crystal; symmetry; method; C_abs/V of a small sphere in water (400–700 nm) [μm²/μm³]
YAg4ZnIn2; R-3m; ML-r2SCAN; 18
InZrCuTa; Pmmm; ML-r2SCAN; 16
Sr2Au4InCr3; I4/mmm; ML-r2SCAN; 23
LuCo3C; Pm-3m; ML-r2SCAN; 13
Co2MgSi4; R-3m; ML-r2SCAN; 18
Cu16Zn21Ge8N3; C2/m; ML-r2SCAN; 13
Ca2PtAl; P-3m1; ML-r²SCAN+rVV10; 45
Sc3Ag6Ge4B2Ru15; Pm; ML-r2SCAN; 13
Co12InTl3Al4Ca; R3m; ML-r2SCAN; 17
Sc3S4; Cmmm; ML-r²SCAN+rVV10; 4.2
GaSc; P4/nmm; ML-r2SCAN; 16
Al9Rh2Th; I41/amd; ML-r2SCAN; 12
Sm3GaCuB8Ru8; P-62m; ML-r2SCAN; 13
MnAu5; Cmmm; ML-r2SCAN; 25
Pt3Sc3ZrCa2C3; P4/mmm; ML-r2SCAN; 20
RhSr2Si6; P6/mmm; ML-r2SCAN; 14